ML-r2SCAN with HSE06 band edges predicts that the AlN(000-1)–GdB₆ interface (remark: this method failed a lab check; 4f levels left out) has a Schottky barrier height for electrons of 2.56 eV.